Estimates from a network trained on simulations for real and hypothetical materials.

When Sr₂Rh₄ZnGe₃ [P4̄m2] is calculated with ML-r2SCAN meta-GGA, the intraband plasma frequency is 3.71 eV.

When MgBe₁₂ [I4/mmm] is calculated with ML-r2SCAN meta-GGA, the intraband plasma frequency is 5.04 eV.